# Neural-network predictions for materials that may not exist

Formula & Symmetry & Theory & Remark & Result \\
\hline
film of cubic AlAs(111)A on B1 MgO(100) & - & ML-r2SCAN+rVV10 & this method failed a lab check & work of separation W_sep 1.0 J m-2 \\
orthorhombic PuBa2PoO6 & #56 & ML-HSE06 hybrid DFT & - & predicted Eg 2.4 eV \\
(010)-oriented monoclinic Cd3TeS2 surface & #9 & an ML model of the study of adsorption in HSE06 (starting from r2SCAN's structures) & - & E_ads of CO (HSE06) -0.2 eV \\
monoclinic RuZnO4 & #13 & ML-r2SCAN+U & - & compression modulus 160 GPa \\
(010)-oriented orthorhombic GeMo surface & #65 & ML-BEEF-vdW, on RPBE's structures & - & BEEF-vdW oxygen adsorption energy E_ads 0.1 eV \\
(001)-oriented monoclinic RhMg11La surface & #12 & ML-r2SCAN meta-GGA & - & electron work function 3.4 eV \\
(100)-oriented orthorhombic Nd3B2N4 surface & #71 & ML-DFT (PBEsol) & - & surface energy σ 1.6 J m-2 \\
a-Ge-Te-Si (42 at.% Te and 7 at.% Si, balance Ge) & - & ML-r2SCAN+rVV10 & a learned potential made the glass & Young's modulus (Y) 36 GPa \\
orthorhombic Ni2O7Tc & #31 & ML-r2SCAN+U & without LO-TO splitting & top zone-centre optical mode 972 cm⁻¹ \\
(40-1)-oriented monoclinic Th2BBr3 surface & #12 & ML-r2SCAN+rVV10 & - & surface energy σ 0.3 J m-2 \\
Fm-3m Cs2PbCl6(111) on Fm-3m CaS(100) & - & ML-r2SCAN+rVV10 with HSE06 band edges & - & valence band lineup (Cs2PbCl6 measured from CaS) -1.9 eV \\
orthorhombic InZnKAs2 & #62 & an ML model of an optimally tuned hybrid with spin-orbit coupling & - & predicted Eg 0.8 eV \\
monoclinic Y6H9C6BrN2O & #9 & ML-r2SCAN+rVV10 & - & effective mass of holes 2.8 mₑ \\
film of rhombohedral perovskite PrAlO3(11-20) on orthorhombic ZnSb(100) & - & ML-r2SCAN+rVV10 & this method failed a lab check & work of separation W_sep 0.7 J m-2 \\
crystalline MoOs on amorphous HfO2 & - & ML-r2SCAN meta-GGA & a learned potential made the glass & W_sep (unrelaxed) 2.7 J m-2 \\
monoclinic CuK3P2S7 & #14 & ML-HSE06 hybrid DFT & - & predicted Eg 3.4 eV \\